melt-quenched amorphous B0.63Mg0.19Si0.18O1.5 was studied in ML-r²SCAN (remark: a learned potential made the glass), where its static dielectric constant equals 4.67. amorphous Ge33W58Se9 was studied in ML-r²SCAN (remark: a learned potential made the glass), where its static dielectric constant equals 18.3. Within ML-r²SCAN, melt-quenched amorphous Ga0.52Zr0.28W0.2O1.94 (remark: a learned potential made the glass) is found to have a static dielectric constant of 13.4. melt-quenched amorphous silicon aluminum oxynitride (Al/(Si+Al) = 0.08, N/(N+O) = 0.2) was studied in ML-r²SCAN (remark: a learned potential made the glass), where its static dielectric constant equals 4.86. Within ML-r²SCAN, melt-quenched amorphous silicon-hydrogen (42 at.% Si and 58 at.% H, density 2.115 g/cm³) (remark: a learned potential made the glass) is found to have a static dielectric constant of 10.0. amorphous Ge21In18Te61 was studied in ML-r²SCAN (remark: a learned potential made the glass), where its static dielectric constant equals 25.6. Within ML-r²SCAN, amorphous As44Sb56 (remark: a learned potential made the glass) is found to have a static dielectric constant of 32.9. amorphous Ga18Si30S52 was studied in ML-r²SCAN (remark: a learned potential made the glass), where its static dielectric constant equals 9.3. melt-quenched amorphous Ge0.69Ta0.31O2.16 was studied in ML-r²SCAN (remark: a learned potential made the glass), where its static dielectric constant equals 9.1. amorphous Si49Ba30Mg21 oxide was studied in ML-r²SCAN (remark: a learned potential made the glass), where its static dielectric constant equals 9.2. Within ML-r²SCAN, melt-quenched amorphous As0.4Se0.32Ag0.28 (remark: a learned potential made the glass) is found to have a static dielectric constant of 22.4. melt-quenched amorphous S0.85Te0.09Si0.06 was studied in ML-r²SCAN (remark: a learned potential made the glass), where its static dielectric constant equals 6.30. Within ML-r²SCAN, melt-quenched amorphous Al0.5Ga0.5O1.5 (remark: a learned potential made the glass) is found to have a static dielectric constant of 10.0. Within ML-r²SCAN, amorphous Al62Ta20La14Hf4 oxynitride with 39% N (remark: a learned potential made the glass) is found to have a static dielectric constant of 15.3. Within ML-r²SCAN, amorphous Al32Si30Hf19Sc19 oxide (remark: a learned potential made the glass) is found to have a static dielectric constant of 10.1. melt-quenched amorphous silicon lanthanum oxynitride (La/(Si+La) = 0.25, N/(N+O) = 0.85) was studied in ML-r²SCAN (remark: a learned potential made the glass), where its static dielectric constant equals 13.7.